Predictions of a model fitted to DFT for real and hypothetical materials (not calculations).

Calculations on glassy Mg0.87Ca0.13O with ML-r2SCAN with HSE06's shift (remark: a learned potential made the glass; this method failed a lab check) yield a refractive index at 633 nm of 1.73.
With ML-r2SCAN+rVV10 and r2SCAN, we obtain for W4I2O15 in P1 a maximum thickness-shear electromechanical coupling coefficient k² of 13 %.
Calculations on K2NaI3 in Immm, orthorhombic with ML-r2SCAN+rVV10 yield a m_e* (DOS) of 0.3 m0.
With ML-r2SCAN with spin–orbit coupling, we obtain for K2MoO4 in C2/m a spin-splitting energy ΔE (VB) of 0.0 meV.